Machine-learning estimates, not calculations

{"compound": "C", "space_group": "Fd-3m", "system": "Ge on C's site next to interstitial Cr", "method": "surrogate hybrid DFT (HSE06)", "remark": "shallow levels aren't counted", "(2+/+) charge transition level below the CBM [eV]": 3.59}
{"compound": "diamond cubic Si", "space_group": "Fd-3m", "system": "In on Si's site next to Zn on Si's site", "method": "ML-estimated hybrid DFT (HSE06)", "remark": "shallow levels aren't counted", "(0/-) charge transition level below the CBM [eV]": 0.63}
{"compound": "monoclinic HfO2", "system": "N_i–Lu_Hf pair", "method": "ML-hybrid DFT (HSE06)", "remark": "shallow levels aren't counted", "(+/0) charge transition level below the CBM [eV]": 3.45}
{"compound": "h-BN", "system": "Na_i–O_N pair", "method": "ML-predicted hybrid DFT (HSE06)", "remark": "shallow levels aren't counted", "(+/0) charge transition level below the CBM [eV]": 2.26}
{"compound": "4H-SiC", "space_group": "P6_3mc, #186", "system": "V_C–Se_Si pair", "method": "ML-estimated hybrid DFT (HSE06)", "remark": "shallow levels aren't counted", "(2+/+) charge transition level below the CBM [eV]": 1.94}